crystal & space group & method & result \\
\hline
film of orthorhombic perovskite BaTiO$_3$ (100) on CdZnTe$_2$ (001) [zincblende (100)] & - & ML-r2SCAN+rVV10 with HSE06 band edges & valence offset (film less substrate) -2.78 eV \\
CsRbMg$_2$Ti$_2$F$_{12}$ & Pm, no. 6 & ML-r2SCAN+U and HSE06 & static dielectric constant 7.4 \\